Estimates for ideal, clean interfaces

Crystal, Functional, Remark, Result
Cmcm InI(001) with a R-3m Y2C(0001) overlayer, surrogate r2SCAN+rVV10, this method failed a lab check: work of separation, work of separation per unit area 1.6 J/m²
Hf(0001)–NiSi(210) interface, surrogate r2SCAN+rVV10, "this method has passed no lab check, and failed one on pairs that react", interface separation energy 3.8 J/m²
P-6m2 LiPd(10-11) on Pm-3m YbIn(110), surrogate r2SCAN+rVV10, -, work of separation per unit area 2.1 J/m²
P2_1/m TiS3(001) with an I4_1md NbAs(103) overlayer, surrogate r2SCAN+rVV10, this method failed a lab check: work of separation, work of separation per unit area 0.8 J/m²
R-3m GeSb2Te4(0001) with a P2_1/m Pt6Si5(001) overlayer, surrogate r2SCAN+rVV10, this method failed a lab check: work of separation, work of separation per unit area 1.2 J/m²
Cmcm InBr(010) with a F-43m YPtSb(100) overlayer, surrogate r2SCAN+rVV10, -, work of separation per unit area 0.9 J/m²
Pbcn BiVO4(010) with a Pm-3m AuZn(110) overlayer, surrogate r2SCAN+rVV10, this method failed a lab check: work of separation, work of separation per unit area 0.8 J/m²
Fm-3m Co2MnSi(111) with a Pm-3m NiAl(111) overlayer, surrogate r2SCAN+rVV10, -, work of separation per unit area 5.6 J/m²
I41/amd Sn(110) on Cmcm NiB(111), surrogate r2SCAN+rVV10, -, work of separation per unit area 1.8 J/m²
P-3m1 CaMg2N2(0001) on P42/ncm AuBr(001), surrogate r2SCAN+rVV10, -, work of separation per unit area 0.4 J/m²
P6_3/mmc MnSb(10-11) with a P-62m TaN(10-11) overlayer, surrogate r2SCAN+rVV10, -, work of separation per unit area 2.1 J/m²
P-4m2 AlGaAs2(112) [zincblende (110)] with a Fm-3m Co2MnSn(110) overlayer, surrogate r2SCAN+rVV10, this method failed a lab check: work of separation, work of separation per unit area 1.9 J/m²
Im-3m Mo(111) with a Pm-3m Fe4N(100) overlayer, surrogate r2SCAN+rVV10, -, work of separation per unit area 5 J/m²
Cmc2_1 MoP2(111) with a Fm-3m Pt(111) overlayer, surrogate r2SCAN+rVV10, -, work of separation per unit area 3.7 J/m²
Sb(0001) on NbC(110) (rock salt structure), surrogate r2SCAN+rVV10, "this method has passed no lab check, and failed one on pairs that react", interface separation energy 1.4 J/m²
Fm-3m Ag(100) with a P-6m2 NbN(10-12) overlayer, surrogate r2SCAN+rVV10, -, work of separation per unit area 2.8 J/m²
P4_2/nmc ZrO2(101) with a R-3m RbTbS2(10-14) overlayer, surrogate r2SCAN+rVV10, -, work of separation per unit area 0.7 J/m²
Li(110)–baddeleyite-structured ZrO2(111) interface, surrogate r2SCAN+rVV10, this method failed a lab check: a work of adhesion's change between two substrates, interface separation energy 1.2 J/m²
P4/nmm BiOF(001) on P42/nmc ZrO2(001), surrogate r2SCAN+rVV10, -, work of separation per unit area 1 J/m²
C2/m HgCdO2(11-1) with a C2/m MgMoO4(110) overlayer, surrogate r2SCAN+rVV10, -, work of separation per unit area 0.7 J/m²
Pnma SrZrO3(001) with an I4/m Nb5Se4(100) overlayer, surrogate r2SCAN+rVV10, this method failed a lab check: work of separation, work of separation per unit area 0.7 J/m²
Pm-3m Cu3Au(110) with a P4_2/n Zr3Si(100) overlayer, surrogate r2SCAN+rVV10, -, work of separation per unit area 3.6 J/m²
P63/mmc Be(0001) on P63/mmc V2AlC(10-10), surrogate r2SCAN+rVV10, -, work of separation per unit area 2.3 J/m²
F-43m Li2AgSb(110) with a C2/m Y2Si2O7(010) overlayer, surrogate r2SCAN+rVV10, -, work of separation per unit area 1.3 J/m²
R3c LiNbO3(11-20) with a P4/nmm TaMoN(001) overlayer, surrogate r2SCAN+rVV10, this method failed a lab check: work of separation, work of separation per unit area 1.9 J/m²
C2/c ZnSiO3(100) with an I4_1/amd NbBO4(110) overlayer, surrogate r2SCAN+rVV10, -, work of separation per unit area 0.8 J/m²
Fm-3m LiCl(100) with a R-3m NaYS2(10-14) overlayer, surrogate r2SCAN+rVV10, -, work of separation per unit area 0.4 J/m²
I4/mmm Rb2CaH4(001) on P63/mmc BaAgP(10-10), surrogate r2SCAN+rVV10, -, work of separation per unit area 0.7 J/m²
I-4 Cu2ZnSnS4(100) with a Fm-3m LuS(100) overlayer, surrogate r2SCAN+rVV10, this method failed a lab check: work of separation, work of separation per unit area 1.6 J/m²
Fm-3m Ni(111) on I4/mcm Mo5Si3(110), surrogate r2SCAN+rVV10, -, work of separation per unit area 4.3 J/m²
Pm-3n V3Si(111) with a R-3m B13C2(0001) overlayer, surrogate r2SCAN+rVV10, -, work of separation per unit area 4.5 J/m²
I4_1md NbP(101) with a Pm-3m Ti3AlC(100) overlayer, surrogate r2SCAN+rVV10, -, work of separation per unit area 3.4 J/m²